Approximate values from a learned model for real and hypothetical materials (not simulated directly):

[ML-hybrid DFT (HSE06)] cubic Mo₄RaBr₁₂ [#229]: estimated energy band gap = 1.91 eV
[ML-DFT (r2SCAN)] tetragonal YMo₂AgO₈ [#82]: hole effective mass = 4.9 m0
[ML-DFT (r2SCAN)] hexagonal IrMgSc [#189]: intraband plasma frequency = 3.10 eV
[ML-DFT (r2SCAN)] orthorhombic ZnTmCrU [#47]: intraband plasma frequency = 3.21 eV
[ML-r2SCAN+rVV10] MoSe₂ monolayer in contact with Rh(100): unrelaxed work of separation W_sep = 1.55 J/m^2
[ML-r2SCAN+rVV10] ZnSeO3·H2O [P21/c]: conduction-band effective mass = 2.43 m0
[ML-r2SCAN+rVV10] orthorhombic Mg₂CsP₃O₁₀ [#60]: elastic shear modulus = 29.5 GPa
[an ML model of a dielectric-dependent hybrid + SOC] β-Al0.25In0.5Ga1.25O3/β-AlGaO3 on β-AlGaO3(001) (remark: this method failed a lab check): electron barrier from β-Al₀.₂₅In₀.₅Ga₁.₂₅O₃ into β-AlGaO₃ = 1.29 eV